# Properties predicted by machine learning

When BaZr0.25Ge0.75O3/Sr0.5Ca0.5Sn0.25Ti0.75O3 on SrTiO3(001) is calculated with an ML model of a dielectric-dependent hybrid+SOC (remark: this method failed a lab check), the Ev(first layer) - Ev(second layer) is 0.05 eV.
When the LaScO3–CaGeO3 heterointerface, coherently strained to (001)-oriented La0.5Bi0.5LuO3 is calculated with an ML model of a dielectric-dependent hybrid+SOC (remark: this method failed a lab check), the Ev(first layer) - Ev(second layer) is -0.01 eV.
When the β-(InxGa1−x)2O3 (x = 0.125)–β-(AlxGa1−x)2O3 (x = 0.75) heterointerface, coherently strained to (010)-oriented β-Al0.75Ga1.25O3 is calculated with an ML model of a dielectric-dependent hybrid+SOC (remark: this method failed a lab check), the Ev(first layer) - Ev(second layer) is 0.14 eV.
When the SrxPb1−xTiO3 (x = 0.5)–LaAlxSc1−xO3 (x = 0.75) heterointerface, coherently strained to (001)-oriented NaTa0.75Nb0.25O3 is calculated with an ML model of a dielectric-dependent hybrid+SOC (remark: this method failed a lab check), the Ev(first layer) - Ev(second layer) is 1.19 eV.